Estimates, from a fitted model

# ML-estimated highest phonon frequency [cm⁻¹]; ML-estimated Debye temperature [kelvin]; ML-estimated volume modulus [GPa]; ML-estimated room-temperature thermal conductivity [W/mK]
Ag3AlS3: 447, 180, 47.1, 0.326
CrNiO2: 674, 502, 170, 43.8
CsAgSi2 (P4_2/mmc): 624, 154, 17.6, 1.91
Rb2SeF6: 564, 192, 17.8, 0.83
Cd4Ir3H10: 1463, 237, 68, 8.3
CsHoSe2: 180, 204, 39.5, 1.64
Gd2OsCoO6: 640, 358, 166, 3.36
Rb3In2I9: 172, 103, 10.8, 0.360
H2Se: 3077, 166, 7.9, 4.19
Na3ClO5: 1108, 368, 34.5, 1.89
Cd2FeH10K2Zn: 1563, 294, 26.8, 1.05
Si3I15Rh: 442, 104, 9.6, 0.63
Cd0.4Mg0.6Hg2SO6: 1134, 252, 69, 1.29
Rb2YAgI0.08F5.92: 505, 241, 44.0, 0.88
La2CoRhO6: 615, 343, 155, 2.48
LiCClO: 1665, 267, 15.1, 2.82
SrSnF4: 458, 258, 33.9, 1.15
HfC8: 1673, 635, 170, 37.0
Bi(SbO3)3: 842, 424, 120, 4.14
AlAs0.67P0.33: 422, 424, 79, 32.1
CsAuSe5: 262, 132, 15.4, 0.56
YbInAsH3O7: 2074, 392, 83, 3.12
Ta2HgCl11: 437, 132, 11.6, 0.70
Gd2MgSnS6: 355, 291, 73, 1.16